Calculated results with some random noise added

formula, space group, system, functional, remark, result
alpha-Al2O3, -, Hf_Al-Zn_Al associate, approximate DFT-HSE06, -, binding energy of the complex (positive = bound) for (Hf_Al–Zn_Al)[0] from Hf_Al[+1] + Zn_Al[-1] 1.04 eV
monoclinic ZrO2, P21/c, Nb on Zr's site next to interstitial F, approximate DFT-HSE06, Nb_Zr–F_i can rearrange into a lower defect; the host may rearrange around F_i(0); F_i can rearrange into a lower defect, binding energy of the complex (positive = bound) for neutral defects 2.48 eV
HfO2, Pca21, C on O's site next to Ta on Hf's site, approximate DFT-HSE06, -, binding energy of the complex (positive = bound) for (C_O–Ta_Hf)[-3] from C_O[-2] + Ta_Hf[-1] 0.4 eV
Si, -, B_Si-Li_i associate, approximate DFT-HSE06, -, binding energy of the complex (positive = bound) for (B_Si–Li_i)[0] from B_Si[-1] + Li_i[+1] 1.19 eV
anatase TiO2, I41/amd, Mg on Ti's site next to a vacancy of O, approximate DFT-HSE06, Mg_Ti–v_O(+2) is lower with its parts further apart; the host may rearrange around Mg_Ti–v_O(+2), binding energy of the complex (positive = bound) for (Mg_Ti–Va_O)[+2] from Mg_Ti[0] + Va_O[+2] 0.12 eV
hafnium zirconium oxide HfZrO4, Pc, "Ga_Hf-Y_Zr associate, an ordered alloy", approximate DFT-HSE06, -, binding energy of the complex (positive = bound) for (Ga_Hf–Y_Zr)[-2] from Ga_Hf[-1] + Y_Zr[-1] 0.27 eV
4H-SiC, P63mc, B_C-O_C associate, approximate DFT-HSE06, -, binding energy of the complex (positive = bound) for E_F at midgap 1.22 eV
MgO, Fm-3m, Ti on Mg's site next to a vacancy of O, approximate DFT-HSE06, -, binding energy of the complex (positive = bound) for (Ti_Mg–Va_O)[0] from Ti_Mg[0] + Va_O[0] 0.51 eV
2H-WSe2, -, Cl_Se-Re_W associate, approximate DFT-HSE06, the donor level of Re_W is probably too deep, binding energy of the complex (positive = bound) for (Cl_Se–Re_W)[+2] from Cl_Se[+1] + Re_W[+1] -0.32 eV
aluminum nitride AlN, -, Ga_Al-Zr_Al associate, approximate DFT-HSE06, -, binding energy of the complex (positive = bound) for E_F at midgap 0.31 eV
2H-MoS2, P63/mmc, N on S's site next to interstitial H, approximate DFT-HSE06, -, binding energy of the complex (positive = bound) for E_F at the CBM 2.19 eV
gallium phosphide GaP, -, N_P-N_P associate, approximate DFT-HSE06, -, binding energy of the complex (positive = bound) for E_F at the CBM 0.03 eV
gallium nitride GaN, -, As_N-Sn_Ga associate, approximate DFT-HSE06, -, binding energy of the complex (positive = bound) for (As_N–Sn_Ga)[+1] from As_N[0] + Sn_Ga[+1] 0.15 eV
Ge, -, C_Ge-H_i associate, approximate DFT-HSE06, -, binding energy of the complex (positive = bound) for neutral defects 2.05 eV
alpha-quartz SiO2, P3221, Al_Si-B_Si associate, approximate DFT-HSE06, the host may rearrange around Al_Si–B_Si(0), binding energy of the complex (positive = bound) for neutral defects 0.7 eV